# Output of a DFT surrogate for materials that may not exist

With ML-r²SCAN, we obtain for La2IrCr3 (Pm) a ρ<sub>0</sub> × λ of 33 ×10⁻¹⁶ Ω m². With ML-r2SCAN+rVV10 with HSE06 band edges, we obtain for Na on the Ce site (NaCe) in Na2CeCu2S4 (No. 12) (in the growth that favours it most) (remark: further charges may be stable) a formation energy (charge 0, Fermi level at VBM) of 1.6 eV. Calculations on rhombohedral Pt<sub>2</sub>Bi (R3) with ML-r2SCAN+D4 yield an elastic modulus (E) of 63 GPa. With ML-r²SCAN, we obtain for orthorhombic Ba(BH<sub>4</sub>)<sub>2</sub> (C222<sub>1</sub>) an E(VB) − E(VB−1) of 0.01 eV.